Machine-learning estimates, not calculations

Formula, Theory, Remark, Work of separation [J/m²]
orthorhombic TiSi(001) deposited on hexagonal Li3P(0001), ML-predicted r²SCAN+rVV10, this method failed a lab check: work of separation, 1.16
orthorhombic Ir2Si(001) deposited on rhombohedral KErTe2(10-14), ML-predicted r²SCAN+rVV10, this method failed a lab check: work of separation, 1.4
orthorhombic Au2O3(100) deposited on rhombohedral GeSb2Te4(0001), ML-predicted r²SCAN+rVV10, -, 1.04
cubic TiC(100) deposited on pyrite-type RuSe2(100), ML-predicted r²SCAN+rVV10, this method failed a lab check: work of separation, 0.92
rhombohedral Ca2Pt3O8(0001) deposited on tetragonal ZrO2(101), ML-predicted r²SCAN+rVV10, -, 0.6
tetragonal Sr3Ti2O7(001) deposited on orthorhombic ThSe2(100), ML-predicted r²SCAN+rVV10, -, 0.33
I41md NbAs(001) on I41/amd Sn(110), ML-predicted r²SCAN+rVV10, -, 2.92
Al-terminated Ti2AlC(0001) (211 MAX structure) with a Tl(0001) overlayer, ML-predicted r²SCAN+rVV10, "this method has passed no lab check, and failed one on pairs that react", 1.14
tetragonal Ir3Si(001) deposited on cubic Ta3Al2C(100), ML-predicted r²SCAN+rVV10, -, 6.1
L12 NbRh3(100) deposited on skutterudite IrAs3(100), ML-predicted r²SCAN+rVV10, this method failed a lab check: work of separation, 3.31
TaN-terminated TaN(11−21) (ε-TaN structure) with a Pt3Sn(111) overlayer, ML-predicted r²SCAN+rVV10, "this method has passed no lab check, and failed one on pairs that react", 2.97
fcc Au(100) deposited on orthorhombic TiSi(001), ML-predicted r²SCAN+rVV10, -, 2.69
cubic HfC(100) deposited on tetragonal SnO2(110), ML-predicted r²SCAN+rVV10, this method failed a lab check: work of separation, 1.53
cubic Laves phase PrPt2(110) deposited on hexagonal ZnO(11-20), ML-predicted r²SCAN+rVV10, this method failed a lab check: work of separation, 2.3
C15 NdPt2(110) deposited on C15 HfMo2(100), ML-predicted r²SCAN+rVV10, -, 4.34
hexagonal Zr5Ge3(0001) deposited on fcc Cu(100), ML-predicted r²SCAN+rVV10, -, 3.05